Output of a DFT surrogate for materials that may not exist (not calculations)

Within ML-r2SCAN, Pb3Sc4O12 (R3) (at 300 K) is found to have a median group velocity vg of the heat carriers of 2.9 km/s.

Within ML-r2SCAN+rVV10, R-3m KLaTe2 (10-14) grown on I4_1/a SrMoO4 (001) is found to have an interfacial dipole of 0.2 eV.

Within ML-r2SCAN, AgCo12Zn3 (P4/mmm) is found to have a current spin polarisation P of 71 %.

Within ML-r2SCAN, Mg12Zr4AgIr4Rh3 (P-6m2) is found to have an unscreened Drude ħω_p of 3.0 eV.

Within ML-r2SCAN+rVV10, ZrOS (P63mc) is found to have a hole effective mass along [001] of 0.6 mₑ.

Zr2GaSi3 (Amm2) was studied in ML-r2SCAN, where its interband part of Im ε(ω) at a photon energy of 1.25 eV equals 22.

Within ML-r2SCAN, AlCa3O (Pm-3m) is found to have a fraction of incident sunlight absorbed by an opaque specimen of 61 %.

Ca5Ga3O12Cl (P63) (at 300 K) was studied in ML-r2SCAN+U, where its median mean free path of heat carriers equals 12 nm.